Machine-learning estimates, not calculations

formula & theory & remark & work of separation W_sep [J/m2] \\
\hline
Pm-3m YB6(110) on F-43m LiZnP(110) & ML-estimated r2SCAN+rVV10 & this method failed a lab check: work of separation & 1.7 \\